Surrogate-model predictions

a monoclinic Ni5Ge3 (110)/rhombohedral ScCl3 (0001) stack was studied in surrogate r2SCAN+rVV10 (remark: this method failed a lab check: work of separation), where its work of separation W_sep equals 0.45 J/m^2.
Within surrogate r2SCAN+rVV10, a tetragonal Sr2Nb5O9 (001)/L12 PaIr3 (111) stack is found to have a work of separation W_sep of 2.06 J/m^2.
a scheelite ZrGeO4 (001)/monoclinic HgCdO2 (11-1) stack was studied in surrogate r2SCAN+rVV10, where its work of separation W_sep equals 1 J/m^2.
a rhombohedral Pt2Te3 (0001)/orthorhombic PtGe2 (010) stack was studied in surrogate r2SCAN+rVV10, where its work of separation W_sep equals 0.77 J/m^2.
a CrSi2-type NbGe2 (0001)/hexagonal CdS (0001)A stack was studied in surrogate r2SCAN+rVV10 (remark: this method failed a lab check: work of separation), where its work of separation W_sep equals 1.22 J/m^2.
V(110) on AlN(11−20) (wurtzite structure) was studied in surrogate r2SCAN+rVV10 (remark: this method failed its lab check), where its work of separation W_sep equals 2.96 J/m^2.
a B1 NdS (100)/pyrite-type PdAs2 (100) stack was studied in surrogate r2SCAN+rVV10, where its work of separation W_sep equals 1.61 J/m^2.
a tetragonal Ta2Si (101)/antiferroelectric PbZrO3 (100) stack was studied in surrogate r2SCAN+rVV10 (remark: this method failed a lab check: work of separation), where its work of separation W_sep equals 1.42 J/m^2.
Within surrogate r2SCAN+rVV10, a monoclinic MoTe2 (001)/rhombohedral MoB2 (01-12) stack is found to have a work of separation W_sep of 1.27 J/m^2.
a hexagonal CrSb (0001)/full-Heusler Co2FeAl (110) stack was studied in surrogate r2SCAN+rVV10, where its work of separation W_sep equals 2.93 J/m^2.
Pm-3m TiRu(100) on Fm-3m InTe(111) was studied in surrogate r2SCAN+rVV10, where its work of separation W_sep equals 2.56 J/m^2.
a monoclinic Ta2Se3 (10-1)/monoclinic InTaO4 (010) stack was studied in surrogate r2SCAN+rVV10 (remark: this method failed a lab check: work of separation), where its work of separation W_sep equals 0.4 J/m^2.
Within surrogate r2SCAN+rVV10, a hexagonal ZrNi3 (10-10)/cubic BaZrO3 (100) stack (remark: this method failed a lab check: work of separation) is found to have a work of separation W_sep of 2.21 J/m^2.
Within surrogate r2SCAN+rVV10, a rhombohedral SrSn2As2 (0001)/cubic FeRh (110) stack is found to have a work of separation W_sep of 1.43 J/m^2.
an orthorhombic Ag3Sn (001)/tetragonal WB (001) stack was studied in surrogate r2SCAN+rVV10, where its work of separation W_sep equals 2.07 J/m^2.
Within surrogate r2SCAN+rVV10, P63/mmc Be(10-10) on P4/mbm Hf3Si2(100) is found to have a work of separation W_sep of 3.69 J/m^2.
Within surrogate r2SCAN+rVV10, a trigonal ZrSe2 (0001)/hexagonal WSe2 (0001) stack is found to have a work of separation W_sep of 0.3 J/m^2.
a hexagonal perovskite Ba5Nb4O15 (0001)/cubic Rb2Se (111) stack was studied in surrogate r2SCAN+rVV10, where its work of separation W_sep equals 0.9 J/m^2.
a body-centered cubic Mo (100)/cubic RbCl (110) stack was studied in surrogate r2SCAN+rVV10 (remark: this method failed a lab check: work of separation), where its work of separation W_sep equals 0.55 J/m^2.
a trigonal Sb2Te (0001)/tetragonal AuI (001) stack was studied in surrogate r2SCAN+rVV10 (remark: this method failed a lab check: work of separation), where its work of separation W_sep equals 0.21 J/m^2.
Within surrogate r2SCAN+rVV10, a cubic YB12 (110)/rhombohedral RbDyO2 (10-14) stack (remark: this method failed a lab check: work of separation) is found to have a work of separation W_sep of 1.41 J/m^2.
Within surrogate r2SCAN+rVV10, Pm-3m BaMoO3(111) on P6/mmm YCu5(0001) is found to have a work of separation W_sep of 2.35 J/m^2.
an orthorhombic RbO (001)/tetragonal CuGaSe2 (101) stack was studied in surrogate r2SCAN+rVV10, where its work of separation W_sep equals 0.41 J/m^2.
an orthorhombic CuSe2 (010)/face-centered cubic Al (100) stack was studied in surrogate r2SCAN+rVV10, where its work of separation W_sep equals 1.56 J/m^2.
Within surrogate r2SCAN+rVV10, Pm-3m BaSnO3(110) on Fm-3m Xe(100) is found to have a work of separation W_sep of 0.17 J/m^2.
P-4m2 InGaP2(112) [zincblende (110)] on P63/m PrBr3(10-11) was studied in surrogate r2SCAN+rVV10, where its work of separation W_sep equals 0.35 J/m^2.
Within surrogate r2SCAN+rVV10, P4/nmm LaCuOSe(101) on P-3m1 AgScSe2(0001) is found to have a work of separation W_sep of 1.34 J/m^2.
Ni (001)/Pd2Si (11−21) (Fe2P type) was studied in surrogate r2SCAN+rVV10 (remark: this method has passed no lab check, and failed one on pairs that react), where its work of separation W_sep equals 4.03 J/m^2.
Fm-3m HfO2(110) on P2/c MgWO4(010) was studied in surrogate r2SCAN+rVV10, where its work of separation W_sep equals 1.17 J/m^2.
Within surrogate r2SCAN+rVV10, Pnma Cr3C2(100) on Pm-3m HfIr3(100) is found to have a work of separation W_sep of 5.92 J/m^2.
a hexagonal NdGa2 (10-12)/B1 LiF (100) stack was studied in surrogate r2SCAN+rVV10 (remark: this method failed a lab check: work of separation), where its work of separation W_sep equals 0.54 J/m^2.
Pm-3n Mo3Si(110) on P63/mmc Tc(10-11) was studied in surrogate r2SCAN+rVV10, where its work of separation W_sep equals 5.37 J/m^2.